compound  symmetry  method  result
V5Zn6Mo  No. 71  ML-r²SCAN  transport spin polarization -1 %
ordered Ba0.5Ca0.5Te  No. 166  ML-r2SCAN+rVV10  mh* (∥ c) 0.46 m₀